A fitted model's guesses for materials that may not exist

Task: estimate the ML-DFT-r2SCAN result for Cr2O (P4/nmm, tetragonal).
Answer: universal anisotropy index (5G_V/G_R + K_V/K_R − 6) 1.08

Task: estimate the ML-DFT-r2SCAN result for WCr3Ir4 (I4/mmm, tetragonal).
Answer: universal anisotropy index (5G_V/G_R + K_V/K_R − 6) 0.62

Task: estimate the ML-DFT-r2SCAN result for ZrVAl (Amm2, orthorhombic).
Answer: universal anisotropy index (5G_V/G_R + K_V/K_R − 6) 0.111

Q: What does ML-DFT-r2SCAN give for CoPd4Cu (P4/mmm, tetragonal)?
A: The universal anisotropy index (5G_V/G_R + K_V/K_R − 6) is 1.38.

Q: What does ML-DFT-r2SCAN give for BaSrCaNiSi2O8 (P3m1, trigonal)?
A: The universal anisotropy index (5G_V/G_R + K_V/K_R − 6) is 0.163.

Task: estimate the ML-DFT-r2SCAN result for Ba2Ga3In2 (C2/m, monoclinic).
Answer: universal anisotropy index (5G_V/G_R + K_V/K_R − 6) 0.99

Q: What does ML-r²SCAN+U give for NiSe6O13 (R-3, rhombohedral)?
A: The universal anisotropy index (5G_V/G_R + K_V/K_R − 6) is 0.56.

Q: What does ML-r²SCAN+rVV10 give for C12H8Cl2N2O2Os (Pc, monoclinic)?
A: The universal anisotropy index (5G_V/G_R + K_V/K_R − 6) is 3.3.

Task: estimate the ML-DFT-r2SCAN result for Zn3Ag3Pt5 (C2/m, monoclinic).
Answer: universal anisotropy index (5G_V/G_R + K_V/K_R − 6) 0.95

Q: What does ML-DFT-r2SCAN give for EuPtGa3 (I4mm, tetragonal)?
A: The universal anisotropy index (5G_V/G_R + K_V/K_R − 6) is 0.280.

Q: What does ML-r²SCAN+U+rVV10 give for NaTl3Fe4I12 (P-1, triclinic)?
A: The universal anisotropy index (5G_V/G_R + K_V/K_R − 6) is 0.79.

Q: What does ML-DFT-r2SCAN give for Ca3Cd (P4_2/n, tetragonal)?
A: The universal anisotropy index (5G_V/G_R + K_V/K_R − 6) is 1.34.

Q: What does ML-DFT-r2SCAN give for LiY2In3Cu3Si (P-4m2)?
A: The universal anisotropy index (5G_V/G_R + K_V/K_R − 6) is 0.57.

Task: estimate the ML-DFT-r2SCAN result for Hf2Cu9Ge (P4/mmm, tetragonal).
Answer: universal anisotropy index (5G_V/G_R + K_V/K_R − 6) 1.11

Task: estimate the ML-DFT-r2SCAN result for PbMn4S8 (R-3m, rhombohedral).
Answer: universal anisotropy index (5G_V/G_R + K_V/K_R − 6) 1.09

Task: estimate the ML-DFT-r2SCAN result for BaMg2Ga2 (I4/mmm, tetragonal).
Answer: universal anisotropy index (5G_V/G_R + K_V/K_R − 6) 0.264

Q: What does ML-DFT-r2SCAN give for Mg4Sb2O9 (P-1, triclinic)?
A: The universal anisotropy index (5G_V/G_R + K_V/K_R − 6) is 0.197.

Task: estimate the ML-DFT-r2SCAN result for Cu3SnSe3S (Cm, monoclinic).
Answer: universal anisotropy index (5G_V/G_R + K_V/K_R − 6) 1.01

Task: estimate the ML-DFT-r2SCAN result for VPd12Ga3 (P4/mmm, tetragonal).
Answer: universal anisotropy index (5G_V/G_R + K_V/K_R − 6) 1.39

Q: What does ML-r²SCAN+rVV10 give for MgZnGe2As4 (I-4, tetragonal)?
A: The universal anisotropy index (5G_V/G_R + K_V/K_R − 6) is 0.66.

Task: estimate the ML-DFT-r2SCAN result for CaNiB2Se5 (C2, monoclinic).
Answer: universal anisotropy index (5G_V/G_R + K_V/K_R − 6) 4.9

Task: estimate the ML-DFT-r2SCAN result for BaCaZr3Si4 (Pmmm, orthorhombic).
Answer: universal anisotropy index (5G_V/G_R + K_V/K_R − 6) 0.93

Task: estimate the ML-DFT-r2SCAN result for LaCoGa2Cu4 (P321).
Answer: universal anisotropy index (5G_V/G_R + K_V/K_R − 6) 0.50

Q: What does ML-DFT-r2SCAN give for Y3VZn6CuOs3 (Cmmm, orthorhombic)?
A: The universal anisotropy index (5G_V/G_R + K_V/K_R − 6) is 0.70.